crystal & functional & remark & Young modulus [GPa] \\
\hline
a-Sn$_{0.36}$Zn$_{0.23}$Hf$_{0.22}$Ge$_{0.19}$O$_{1.77}$ & ML-r2SCAN+rVV10 & a learned potential made the glass & 114 \\
a-Ta$_{0.48}$Ti$_{0.21}$Zr$_{0.18}$W$_{0.13}$O$_{2.37}$ & ML-r2SCAN+rVV10 & a learned potential made the glass & 89 \\
amorphous As21Ge47Se32 & ML-r2SCAN+rVV10 & a learned potential made the glass & 38.4 \\
amorphous Sb45As35Se20 & ML-r2SCAN+rVV10 & a learned potential made the glass & 29.3 \\
amorphous Co$_{0.71}$Ca$_{0.23}$B$_{0.06}$ alloy & ML-r2SCAN & a learned potential made the glass; the modulus is about 15% above a fully relaxed glass's & 70 \\
a-Sn$_{0.44}$In$_{0.35}$Zr$_{0.21}$O$_{1.825}$ & ML-r2SCAN+rVV10 & a learned potential made the glass & 122 \\
a-Ge$_{0.8}$Ga$_{0.2}$O$_{1.9}$ & ML-r2SCAN+rVV10 & a learned potential made the glass & 48.6 \\
a-In$_{0.49}$Ga$_{0.43}$Zn$_{0.08}$O$_{1.46}$ & ML-r2SCAN+rVV10 & a learned potential made the glass & 110 \\